Surrogate-model predictions for materials that may not exist (not first-principles results).

* P63/mmc CuS(0001) on Fm-3m K2PdCl6(100): ML-r2SCAN+rVV10 with HSE06 band edges (remark: this method failed a lab check) electron Schottky barrier 0.37 eV
* PbTi0.25Hf0.75O3/KTaO3 heterojunction, strained to BaHf0.25Ti0.75O3 (001): an ML model of a dielectric-dependent hybrid with spin–orbit coupling (remark: this method failed a lab check) valence band lineup (PbHf0.75Ti0.25O3 measured from KTaO3) 0.90 eV